- KxNa1−xTaO3 (x = 0.5)/Ba0.5Sr0.5Zr0.25Hf0.75O3 heterostructure, strained to BaTiO3 (001): an ML model of a dielectric-dependent hybrid with spin–orbit coupling (remark: this method failed a lab check) barrier height for holes going from K0.5Na0.5TaO3 to Ba0.5Sr0.5Zr0.25Hf0.75O3 0.24 eV
- β-(AlxGa1−x)2O3 (x = 0.375)/β-AlxIn1−xGaO3 (x = 0.75) heterostructure, strained to β-Al1.5In0.25Ga0.25O3 (010): an ML model of a dielectric-dependent hybrid with spin–orbit coupling (remark: this method failed a lab check) barrier height for holes going from β-Al0.75Ga1.25O3 to β-Al0.75In0.25GaO3 -0.02 eV
- β-Al1.25Ga0.75O3/β-Al0.75Ga1.25O3 on β-Ga2O3(001): an ML model of a dielectric-dependent hybrid with spin–orbit coupling (remark: this method failed a lab check) barrier height for holes going from β-Al1.25Ga0.75O3 to β-Al0.75Ga1.25O3 -0.14 eV
- β-AlxIn1−xGaO3 (x = 0.75)/β-Al0.25In0.5Ga1.25O3 heterostructure, strained to β-Ga2O3 (010): an ML model of a dielectric-dependent hybrid with spin–orbit coupling (remark: this method failed a lab check) barrier height for holes going from β-Al0.75In0.25GaO3 to β-Al0.25In0.5Ga1.25O3 -0.13 eV
- SrxPb1−xSnO3 (x = 0.5)/YxBi1−xScO3 (x = 0.5) heterostructure, strained to BaTiO3 (001): an ML model of a dielectric-dependent hybrid with spin–orbit coupling (remark: this method failed a lab check) barrier height for holes going from Sr0.5Pb0.5SnO3 to Y0.5Bi0.5ScO3 -0.43 eV
- K0.5Ag0.5NbO3/Y0.5Bi0.5ScO3 on Ba0.5Ca0.5ZrO3(001): an ML model of a dielectric-dependent hybrid with spin–orbit coupling (remark: this method failed a lab check) barrier height for holes going from K0.5Ag0.5NbO3 to Y0.5Bi0.5ScO3 -0.24 eV
- AgNbO3/Ba0.5Sr0.5Ti0.25Ge0.75O3 on LSAT(001): an ML model of a dielectric-dependent hybrid with spin–orbit coupling (remark: this method failed a lab check) barrier height for holes going from AgNbO3 to Ba0.5Sr0.5Ti0.25Ge0.75O3 0.90 eV
- PbTixGe1−xO3 (x = 0.25)/BaxPb1−xSnO3 (x = 0.5) heterostructure, strained to LaGaO3 (001): an ML model of a dielectric-dependent hybrid with spin–orbit coupling (remark: this method failed a lab check) barrier height for holes going from PbTi0.25Ge0.75O3 to Ba0.5Pb0.5SnO3 0.70 eV
- CaSnO3/PbHfxTi1−xO3 (x = 0.5) heterostructure, strained to CaZr0.75Ti0.25O3 (001): an ML model of a dielectric-dependent hybrid with spin–orbit coupling (remark: this method failed a lab check) barrier height for holes going from CaSnO3 to PbHf0.5Ti0.5O3 -1.82 eV
- Ba0.5Ca0.5ZrO3/La0.5Bi0.5In0.5Y0.5O3 on SrHf0.75Ti0.25O3(001): an ML model of a dielectric-dependent hybrid with spin–orbit coupling (remark: this method failed a lab check) barrier height for holes going from Ba0.5Ca0.5ZrO3 to La0.5Bi0.5In0.5Y0.5O3 -1.31 eV
- LaGaxLu1−xO3 (x = 0.5)/PbZrxSn1−xO3 (x = 0.25) heterostructure, strained to CaSnO3 (001): an ML model of a dielectric-dependent hybrid with spin–orbit coupling (remark: this method failed a lab check) barrier height for holes going from LaGa0.5Lu0.5O3 to PbZr0.25Sn0.75O3 -0.30 eV
- SrZrO3/KTaO3 heterostructure, strained to PrScO3 (001): an ML model of a dielectric-dependent hybrid with spin–orbit coupling (remark: this method failed a lab check) barrier height for holes going from SrZrO3 to KTaO3 -0.38 eV